A machine-learned model estimated all of the following values to approximate the stated functional; they are not calculations or measurements. Some random noise has been added.

ML-estimated HSE06 puts the binding energy (positive if they attract) (between neutral defects) for nickel on the calcium site paired with niobium on the calcium site in cubic calcium fluoride at about 1.5 eV.
We report the ML-estimated HSE06 E_bind (neutral pair from neutral constituents, isolated defects minus complex) for interstitial Ag next to interstitial Al in wurtzite GaN (P63mc) as about 1.27 eV.
For the binding energy Eb (energy released on pairing) for neutral pair from neutral constituents of a vacancy of In next to Br on As's site in CuAu-type InGaAs2 (an ordered alloy), ML-estimated HSE06 yields about 2.13 eV.
For a pair made of an interstitial Cr atom and an interstitial H atom in ZnSe (zinc selenide), ML-estimated HSE06 gives the E_bind (energy cost of separating the pair) for neutral pair from neutral constituents as 1.94 eV.
Method: ML-estimated HSE06; property: association energy for neutral defects (positive means attraction); structure: a defect pair of In incorporated on the La sublattice and an O self-interstitial (In_La–O_i) in rhombohedral LaAlO3 (R-3c, No. 167); value: 0.6 eV.
In this work, the binding energy of the complex for neutral pair from neutral constituents (isolated defects minus complex) for the (Cuᵢ–Si_O) defect complex in cuprite red copper oxide at the ML-estimated HSE06 level is 2.10 eV.
[ML-estimated HSE06] The association energy for neutral pair from neutral constituents (isolated defects minus complex) for Ta on Al's site next to interstitial Ta in α-Al2O3 (R-3c) is 2.4 eV.
Here the pairing energy (neutral pair from neutral constituents, positive = bound) for an O-site vacancy next to a Co interstitial (V_O–Co_i) in monoclinic ZnGaInO4 (P2/m, No. 10, chemically ordered alloy) is given by ML-estimated HSE06 as 0.8 eV.
Property: pairing energy (isolated defects minus complex) for neutral pair from neutral constituents; system: Ga on Sn's site next to interstitial F in alpha-SnO (P4/nmm); ML-estimated HSE06 value: 2.4 eV.
The ML-estimated HSE06 pairing energy (isolated neutral defects minus neutral pair, positive if bound) for one Ta atom in place of a host W atom and an extra Co atom on the monolayer on neighbouring sites in ML WS2 is 2.1 eV.
For a defect pair of a vacant indium site and cadmium replacing indium in cubic indium(III) oxide, the ML-estimated HSE06 binding energy (positive if they attract) (between neutral defects) is 0.2 eV.
The association energy (neutral pair from neutral constituents, energy cost of separating the pair) obtained with ML-estimated HSE06 for the Fe-Cl pair (Fe(Mo)–Cl(i)) in molybdenite (MoS2) (P63/mmc) is 1.84 eV.
For a system consisting of Li on Al's site next to interstitial C in theta-Al2O3 (C2/m), the ML-estimated HSE06 binding energy of the complex for neutral pair from neutral constituents (energy released on pairing) is 4.19 eV.
